ML estimates for materials that may not exist

With ML-r2SCAN+rVV10, we obtain for amorphous Ti69Ga31 oxide (remark: a learned potential made the glass) a formation energy relative to the pure elements of -2.94 eV atom⁻¹. With ML-r2SCAN+rVV10, we obtain for amorphous Ta0.45Hf0.3La0.25O2.1 (remark: a learned potential made the glass) a formation energy relative to the pure elements of -3.45 eV atom⁻¹.